Learned estimates of DFT results for known or invented materials (not simulated directly)

When Ag9 Nb2 S12 Ta1 (space group Pca2₁) is calculated with ML-r²SCAN and r²SCAN+rVV10, the low-frequency dielectric constant is 7. We ran ML-r²SCAN on Cu1 O5 Se2 (space group P2₁/c) and found that its low-frequency dielectric constant is 8.